Compound; Space group; System; Method; Remark; Result
crystalline MoOs gate on a-ZrO2, with 7 interfacial O atoms per nm²; -; -; ML-r2SCAN meta-GGA; "a learned potential made the glass; this method failed a lab check"; effective work function 4.81 eV
(0001)-oriented Be3 O4 Sr1 surface; P-62c, no. 190; -; ML-r2SCAN meta-GGA; -; surface energy 1.20 J/m2
Pmc21 InGaN2(010) [wurtzite (10-10)] on Pnma La2TiO5(001), fit 2; -; -; ML-r²SCAN+rVV10 with HSE06 band edges; -; valence offset (film less substrate) 1.66 eV
Cd2 F1 H3; Cm, no. 8; -; ML-r2SCAN meta-GGA; -; energy of formation -0.47 eV/atom
O2 W1; R3m, no. 160; neutral vacancy on the oxygen sublattice, O-rich; ML-r²SCAN+D4; -; defect formation energy 4.96 eV
face-centered cubic Pd; -; Sn in dilute solid solution; ML-r2SCAN meta-GGA; -; heat of solution from its element -2.04 eV
Pm-3m ZrIr3(110)/Imma MgB7(010); -; -; ML-r²SCAN+rVV10 with HSE06 band edges; this method failed a lab check; electron barrier 1.07 eV
Ca2Pd2Ge; C2/c; -; ML-r²SCAN+rVV10; -; shear modulus 29.0 GPa
non-crystalline Sr0.48Mg0.29Si0.23O1.23; -; -; an ML model of a learned potential; -; density 3.75 g/cm³
Lu3Mo on amorphous HfO2; -; -; ML-r2SCAN meta-GGA; "a learned potential made the glass; this method failed a lab check"; effective work function 3.29 eV
Mo3 O10 Sb2; C2/c, no. 15; -; ML-HSE06 hybrid DFT; -; predicted band gap 1.62 eV
non-crystalline Se0.63Te0.22Ge0.15; -; -; ML-r²SCAN+rVV10; a learned potential made the glass; formation energy -0.04 eV/atom
O25 Ti12; C2/m, no. 12; -; ML-r2SCAN meta-GGA; -; static permittivity 68
(311)-oriented Cr1 Rh3 Se4 surface; P-43m, no. 215; -; ML-r²SCAN+rVV10; -; work function 4.92 eV
ZnTe/In0.5Ga0.5As on InP(001); -; -; ML-HSE06 + spin-orbit coupling; this method failed a lab check; electron barrier from the first layer into the second -1.39 eV
C2 Ca1 O4; Pmna, no. 53; interstitial hydrogen; ML-DD-RSH-CAM; further charges may be stable; transition level above valence band (0/-1) 6.52 eV